Properties predicted by machine learning.

La4Si2O7S3 (space group I4_1/amd), neutral O vacancy, O-rich
functional: ML-r²SCAN
formation energy E_f: 5.97 eV

KCl(100) [Fm-3m] deposited on La2Si2O7(011) [P2_1/c]
functional: ML-r²SCAN+rVV10 with HSE06 band edges
valence band offset ΔE_v (positive if lower in La2Si2O7): -0.85 eV